| compound | space group | method | interband contribution to ε2 at 3 eV |
|---|---|---|---|
| orthorhombic TbPtGa2 | Cmcm, No. 63 | ML-r²SCAN | 12.6 |
| tetragonal Y16TiSn8Au7 | I4/mmm, No. 139 | ML-r²SCAN | 11.4 |
| tetragonal Ni4CuAu4 | I4/mmm, No. 139 | ML-r²SCAN | 10.4 |
| orthorhombic Y9Lu6Cu6Ge16 | Cmcm, No. 63 | ML-r²SCAN | 13.8 |
| tetragonal Co2BeZn | P4/mmm, No. 123 | ML-r²SCAN | 12.0 |
| trigonal Sr3Ca3YLuMg16 | P-3, No. 147 | ML-r²SCAN | 5.49 |
| orthorhombic SrPdZn | Pnma, No. 62 | ML-r²SCAN | 8.2 |
| monoclinic Pt2Ag4Zn3 | C2/m, No. 12 | ML-r²SCAN | 7.51 |
| hexagonal La4ZnGaCu6 | P-6m2, No. 187 | ML-r²SCAN | 8.5 |
| orthorhombic HfZr2Mn8Al | Cmmm, No. 65 | ML-r²SCAN | 14.9 |
| rhombohedral Dy2CuAl6Si4 | R-3m, No. 166 | ML-r²SCAN | 18.4 |
| LuVSi2As2 | P4mm | ML-r²SCAN | 19.0 |